CuAu(101) on a VSi-terminated V3Si(001) substrate | ML-r²SCAN+rVV10 (remark: this method failed a lab check) | work of separation: 3.37 J/m²
Ca(001) on a Li2O(111) substrate | ML-r²SCAN+rVV10 (remark: this method failed a lab check) | work of separation: 0.29 J/m²
Mo(110) on a BeO(10−10) substrate | ML-r²SCAN+rVV10 (remark: this method failed a lab check) | work of separation: 1.11 J/m²
Ru(0001) on a LiGaO2(100) substrate | ML-r²SCAN+rVV10 (remark: this method failed a lab check) | work of separation: 2.20 J/m²
Pt(001) on a BaF2(110) substrate | ML-r²SCAN+rVV10 (remark: this method failed a lab check) | work of separation: 0.54 J/m²
Pt(111) on a TaC(001) substrate | ML-r²SCAN+rVV10 (remark: this method failed a lab check) | work of separation: 3.51 J/m²
CoAl(110) on a MgO(110) substrate | ML-r²SCAN+rVV10 (remark: this method failed a lab check) | work of separation: 2.05 J/m²
Cu(111) on a Zr-terminated CaZrO3(010) substrate | ML-r²SCAN+rVV10 (remark: this method failed a lab check) | work of separation: 1.18 J/m²
Pt(111) on a Ti2N(110) substrate | ML-r²SCAN+rVV10 (remark: this method failed a lab check) | work of separation: 4.79 J/m²
Ni(111) on Mo-ended Mo3Si(001) (A15 structure) | ML-r²SCAN+rVV10 (remark: this method failed a lab check) | work of separation: 4.19 J/m²
Sn(100) on a SnO2(100) substrate | ML-r²SCAN+rVV10 (remark: this method failed a lab check) | work of separation: 0.80 J/m²
CuPd(110) on a BP(110) substrate | ML-r²SCAN+rVV10 (remark: this method failed a lab check) | work of separation: 2.72 J/m²
Sc(0001) on a CoSi(110) substrate | ML-r²SCAN+rVV10 (remark: this method failed a lab check) | work of separation: 3.75 J/m²
Sr(111) on a B2O3(01−11) substrate | ML-r²SCAN+rVV10 (remark: this method failed a lab check) | work of separation: 0.68 J/m²
Ca(111) on a LaPO4(010) substrate | ML-r²SCAN+rVV10 (remark: this method failed a lab check) | work of separation: 0.79 J/m²
CuZn(110) on a ReO3(110) substrate | ML-r²SCAN+rVV10 (remark: this method failed a lab check) | work of separation: 0.83 J/m²
K(110) on a HfSi(111) substrate | ML-r²SCAN+rVV10 (remark: this method failed a lab check) | work of separation: 0.92 J/m²
Os(0001) on an YF3(111) substrate | ML-r²SCAN+rVV10 (remark: this method failed a lab check) | work of separation: 0.71 J/m²
Pb(001) on a MgWO4(−111) substrate | ML-r²SCAN+rVV10 (remark: this method failed a lab check) | work of separation: 0.32 J/m²
Al(001) on SrF2(111) (fluorite structure) | ML-r²SCAN+rVV10 (remark: this method failed a lab check) | work of separation: 0.38 J/m²
Ru(0001) on Sr2TiO4(001) (K2NiF4 structure) | ML-r²SCAN+rVV10 (remark: this method failed a lab check) | work of separation: 1.03 J/m²
Na(110) on an O-terminated PdCoO2(0001) substrate | ML-r²SCAN+rVV10 (remark: this method failed a lab check) | work of separation: 2.42 J/m²
Cr(110) on ZrO2-ended BaZrO3(001) (cubic perovskite structure) | ML-r²SCAN+rVV10 (remark: this method failed a lab check) | work of separation: 1.60 J/m²
Pt(111) on a Si2N2O(110) substrate | ML-r²SCAN+rVV10 (remark: this method failed a lab check) | work of separation: 1.95 J/m²